Machine-learning estimates, not calculations

Task: estimate the surrogate r2SCAN+rVV10 result for Pm-3m VTc(110) on Fd-3m C(111) (remark: this method failed a lab check: work of separation).
Answer: ideal work of separation 5.7 J/m2

Q: What does surrogate r2SCAN+rVV10 give for Fm-3m Rh(111) on Aea2 Si2CN4(100) (remark: this method failed a lab check: work of separation)?
A: The ideal work of separation is 2 J/m2.

Q: What does surrogate r2SCAN+rVV10 give for a Ti2InN (0001)/Hf5Ge3 (10-11) junction?
A: The ideal work of separation is 3.6 J/m2.

Q: What does surrogate r2SCAN+rVV10 give for a PaN (111)/TiB2 (10-12) junction?
A: The ideal work of separation is 3.7 J/m2.

Q: What does surrogate r2SCAN+rVV10 give for a MnPt (110)/hexagonal Si3N4 (10-10) junction (remark: this method failed a lab check: work of separation)?
A: The ideal work of separation is 2.6 J/m2.

Q: What does surrogate r2SCAN+rVV10 give for Pm-3m Cu3Au(111) on Pm-3m LaZn(100)?
A: The ideal work of separation is 2.5 J/m2.

Task: estimate the surrogate r2SCAN+rVV10 result for an AlTi4N3 (0001)/AlN (10-10) junction (remark: this method failed a lab check: work of separation).
Answer: ideal work of separation 3.6 J/m2

Task: estimate the surrogate r2SCAN+rVV10 result for an As2O5 (100)/Sr2TiO4 (001) junction.
Answer: ideal work of separation 1.4 J/m2

Task: estimate the surrogate r2SCAN+rVV10 result for a ZnGa2O4 (110)/BAs (110) junction.
Answer: ideal work of separation 2 J/m2

Task: estimate the surrogate r2SCAN+rVV10 result for orthorhombic perovskite-structured YAlO3 (100) with a Na (110) overlayer (remark: this method failed a lab check: a work of adhesion's change between two substrates).
Answer: ideal work of separation 0.7 J/m2

Q: What does surrogate r2SCAN+rVV10 give for a LaCu2 (10-11)/NbAs (103) junction?
A: The ideal work of separation is 2.2 J/m2.

Q: What does surrogate r2SCAN+rVV10 give for a NbGa3 (101)/Cd (0001) junction?
A: The ideal work of separation is 1.7 J/m2.

Task: estimate the surrogate r2SCAN+rVV10 result for a Sb2TeSe2 (0001)/Cs2GeF6 (111) junction.
Answer: ideal work of separation 0.2 J/m2

Task: estimate the surrogate r2SCAN+rVV10 result for a SrPd5 (0001)/NbTe4 (111) junction.
Answer: ideal work of separation 2.3 J/m2

Task: estimate the surrogate r2SCAN+rVV10 result for a PtTe2 (0001)/NdS (100) junction.
Answer: ideal work of separation 0.8 J/m2

Task: estimate the surrogate r2SCAN+rVV10 result for a NiB (010)/CdF2 (110) junction (remark: this method failed a lab check: work of separation).
Answer: ideal work of separation 0.9 J/m2